Surrogate-model predictions

Formula & Symmetry & System & Functional & Remark & Result \\
\hline
ZrO2 & P42/nmc & As migration by the vacancy mechanism, tetragonal, on O's site, paired with a vacancy of O, charge -1 & ML-estimated r2SCAN & - & migration barrier 3.56 eV \\
polar orthorhombic HfO2 & - & Ni in place of one Hf atom paired with a H atom at an interstitial site & surrogate HSE06 & shallow levels aren't counted & +2/+1 thermodynamic level (from VBM) 0.42 eV \\
wurtzite ZnO & - & S substituting for O paired with an extra Ni atom between lattice sites at nearest-neighbour distance & surrogate HSE06 & - & binding energy (positive if they attract) (S_O(0) + Ni_i(+1) → S_O–Ni_i(+1)) 0.15 eV \\
c-In2O3 & - & one Cl atom in place of a host O atom and a vacancy on the O sublattice on neighbouring sites & ML-predicted HSE06 & shallow levels aren't counted & +2/+1 ionization level above the VBM 2.42 eV \\
bixbyite Sc2O3 & - & W in place of one Sc atom next to W in place of one Sc atom & surrogate HSE06 & shallow levels aren't counted & transition level above valence band (+3/+2) 2.76 eV \\
4H-SiC & - & Fe_Si-Sn_Si complex & ML-predicted HSE06 & shallow levels aren't counted & (0/-1) level measured from the valence band maximum 1.3 eV \\
β-Ga2O3 & - & complex of the O monovacancy and K at a site normally held by Ga at nearest-neighbour separation & ML-HSE06 & - & binding energy associated with K_Ga(-1) + v_O(+2) → K_Ga–v_O(+1) 2.45 eV \\
zinc-blende GaAs & - & Y on the Ga site paired with the As vacancy & ML-predicted HSE06 & shallow levels aren't counted & +1/-1 level relative to the VBM 0.75 eV \\
zircon, ZrSiO4 & - & Al_Si-C_O complex & surrogate HSE06 & shallow levels aren't counted & transition level above valence band (+1/0) 3.33 eV \\
rutile SnO2 & P42/mnm & 1NN complex of an interstitial N atom with one C atom in place of a host Sn atom & ML-HSE06 & - & binding energy (positive if they attract) (C_Sn(0) + N_i(+2) → C_Sn–N_i(+2)) 2.33 eV \\
InGaZnO4 & P2/m & Li_In-Re_Ga complex, an ordered alloy & estimated HSE06 & shallow levels aren't counted & ε(0/-1) − E_V 2.89 eV \\
bixbyite Y2O3 & - & complex of C at a site normally held by O and Ge at a site normally held by Y at nearest-neighbour separation & ML-predicted HSE06 & shallow levels aren't counted & location of ε(-1/-3) above the valence band edge 4.66 eV \\
rhombohedral LaAlO3 & - & Nb on La's site next to interstitial Mn & ML-estimated HSE06 & - & binding energy (positive if they attract) (between neutral defects) 1.21 eV \\
diamond cubic Si & Fd-3m & one Ni atom in an interstitial position paired with one P atom in place of a host Si atom at nearest-neighbour distance & estimated HSE06 & - & complex binding energy with E_F at the conduction band's bottom -0.07 eV \\
2H-AlN & - & Fe on Al's site next to interstitial N & surrogate HSE06 & - & binding energy (positive if they attract) (Fe_Al(-1) + N_i(-1) → Fe_Al–N_i(-2)) 0.29 eV \\
zinc-blende ZnSe & - & P on Zn's site next to interstitial Mn & estimated HSE06 & - & neutral-state association energy 1.78 eV \\
β-Si3N4 & P63/m & nearest-neighbour pair of one Na atom in place of a host Si atom and a single Hf atom replacing Si & estimated HSE06 & - & fixed-charge binding energy for Hf_Si(0) + Na_Si(-3) → Hf_Si–Na_Si(-3) 0.34 eV \\
Hf0.5Zr0.5O2 in hafnia's polar orthorhombic form, with Hf and Zr in alternate (001) planes & - & single Ga atom replacing Hf with Li substituting for Hf as its nearest neighbour & ML-predicted HSE06 & - & defect-pair binding energy for Ga_Hf(-1) + Li_Hf(0) → Ga_Hf–Li_Hf(-1) 0.89 eV \\
SrTiO3 & I4/mcm & migration of interstitial N, tetragonal, charge +1 & ML-estimated HSE06 & - & migration barrier 1.38 eV \\
tetragonal GeO2 & - & 1NN complex of the N interstitial with substitutional Be on the Ge site & ML-HSE06 & - & fixed-charge binding energy for Be_Ge(0) + N_i(+2) → Be_Ge–N_i(+2) 2.88 eV \\
MgO & Fm-3m & complex of S at an O site and a Cr atom at an interstitial site & surrogate HSE06 & shallow levels aren't counted & ε(+1/0) − E_V 4.93 eV \\
alpha-quartz SiO2 & P3221 & 1NN complex of a single Sn atom replacing Si with one Ca atom in place of a host Si atom & ML-predicted HSE06 & shallow levels aren't counted & +1/0 transition level relative to the CBM (downward) 6.87 eV \\
diamond-cubic Ge & - & nearest-neighbour pair of Mn at an interstitial site and interstitial K & ML-predicted HSE06 & - & binding energy in the neutral charge state 0.33 eV \\
cubic GaP & - & Cl on P's site next to Se on P's site & ML-predicted HSE06 & - & binding energy with the Fermi level at the conduction band's bottom 0.28 eV \\